HfSi(210) on top of NbSi2(10-10) was studied in ML-r²SCAN+rVV10 with HSE06 band edges (remark: this method failed a lab check), where its electron barrier height equals 0.9 eV.
Al1 C1 Fr1 O6 Th1 (No. 2) was studied in ML-r²SCAN+U, where its electron band mass equals 5 m0.
The Va_O^× defect in La1 Nb3 O9 (No. 11) (oxygen-rich environment) was studied in ML-DFT-r2SCAN, where its E_f equals 5.0 eV.
Within ML-r²SCAN+rVV10 with HSE06 band edges, Pt3Sn(111) on HfO2(−111) (baddeleyite structure) is found to have an electron barrier height of 2.5 eV.